These calculated values have been blurred a little, so none is exact

Within approximate HSE06, a Be atom occupying a B site paired with a missing B atom in cubic BN (remark: Be_B–v_B can rearrange into a lower defect) is found to have a transition level for 0/-1 relative to the VBM of 0.65 eV.